Estimates for ideal, clean interfaces

## Im-3m V(100) deposited on I4/m Nb4N5(001)
ML-r2SCAN+rVV10 results
work of separation per unit area: 5.1 J/m^2

## Fm-3m YH2(110) deposited on Fm-3m Cu(111)
ML-r2SCAN+rVV10 results
work of separation per unit area: 2 J/m^2

## P63/mmc MoSe2(0001) deposited on F-43m AlAs(110)
ML-r2SCAN+rVV10 results
work of separation per unit area: 0.3 J/m^2

## R-3m YOF(01-12) deposited on R-3m KLaO2(0001)
ML-r2SCAN+rVV10 results
work of separation per unit area: 0.4 J/m^2

## RuAl(110) on WO2(100) (tugarinovite structure)
ML-r2SCAN+rVV10 results
remark: this method has passed no lab check, and failed one on pairs that react
interface separation energy: 2.3 J/m^2

## I4/mcm Ir3Si(101) on I4/mmm In(110)
ML-r2SCAN+rVV10 results
work of separation per unit area: 2.8 J/m^2

## Fddd RuGa2(001) deposited on Fm-3m TbN(100)
ML-r2SCAN+rVV10 results
work of separation per unit area: 1.7 J/m^2

## P63mc Ru7B3(10-10) on P21/m In6S7(001)
ML-r2SCAN+rVV10 results
remark: this method failed a lab check: work of separation
work of separation per unit area: 2.1 J/m^2

## Pm-3m ScRh3(111) deposited on Cmcm Pd3Te2(010)
ML-r2SCAN+rVV10 results
work of separation per unit area: 2.7 J/m^2

## Im-3m Fe(111) deposited on I4/mcm Ta5Si3(110)
ML-r2SCAN+rVV10 results
work of separation per unit area: 4.5 J/m^2

## Ca-terminated orthorhombic perovskite-type CaZrO3(010) with a Co(0001) overlayer
ML-r2SCAN+rVV10 results
remark: this method failed a lab check: a work of adhesion's change between two substrates
interface separation energy: 1.2 J/m^2

## P6/mmm FeSn(0001) deposited on Fm-3m CaF2(111)
ML-r2SCAN+rVV10 results
remark: this method failed a lab check: work of separation
work of separation per unit area: 0.3 J/m^2